Estimated by a model fitted to DFT

crystal  symmetry  case  method  remark  result
bulk 2H-MoS2  -  N_S substitutional defect as a nearest neighbour of one Ge atom in place of a host Mo atom  surrogate HSE06  shallow levels aren't counted  transition level above valence band (0/-1) 0.17 eV
Pt  -  Re on Pt moving with a neighbouring V_Pt, fcc  ML-predicted r2SCAN  -  migration barrier 1.7 eV
monoclinic HfO2  -  substitutional W on the Hf site immediately neighbouring one C atom in place of a host Hf atom  estimated HSE06  shallow levels aren't counted  ε(-4/-5) referenced to the valence band edge 5.6 eV
cubic Y2O3  Ia-3  Sb_Y-Ti_Y pair  ML-HSE06  -  reaction energy gain for Sb_Y(0) + Ti_Y(0) → Sb_Y–Ti_Y(0) 0.41 eV
C  Fd-3m  nearest-neighbor pair of a N atom at an interstitial site and Al substituting for C  ML-estimated HSE06  shallow levels aren't counted  energy of the -1/-2 transition above the valence band top 4.15 eV
wurtzite AlN  -  Ti_Al substitution beside Fe substituting for Al  ML-estimated HSE06  shallow levels aren't counted  location of ε(0/-1) above the valence band edge 4.06 eV
rutile GeO2  P42/mnm  N-on-O substitution and the S-on-O substitution on neighbouring sites  ML-HSE06  shallow levels aren't counted  distance of the +4/+3 level below the conduction band 3.46 eV
Y3Al5O12  -  mobile interstitial Ca [+2], garnet  ML-predicted r2SCAN  -  kinetic barrier to long-range diffusion 1.12 eV
α-Al2O3  R-3c  In at a site normally held by Al and one Zn atom in place of a host Al atom side by side  estimated HSE06  shallow levels aren't counted  transition level above valence band (-1/-3) 8.08 eV
4H-SiC  P63mc  single Cl atom replacing Si immediately neighbouring a vacancy on the C sublattice  estimated HSE06  shallow levels aren't counted  transition level below conduction band (0/-1) 0.68 eV
zinc-blende GaAs  F-43m  one Al atom in place of a host Ga atom as a nearest neighbour of interstitial Cu  ML-HSE06  -  binding energy (positive if they attract) (Fermi level at mid-gap) 0.07 eV
crystalline InGaZnO4, with Ga and Zn ordered in rows  -  Cd substituting for Ga immediately neighbouring Ag on the Zn sublattice  surrogate HSE06  -  defect-pair binding energy for Ag_Zn(-1) + Cd_Ga(-1) → Ag_Zn–Cd_Ga(-2) -0.32 eV